Surrogate-model predictions

{"compound": "cubic zinc telluride (111)A deposited on cubic indium phosphide (111)A", "method": "ML-r2SCAN+rVV10", "W_sep [J m-2]": 1.08}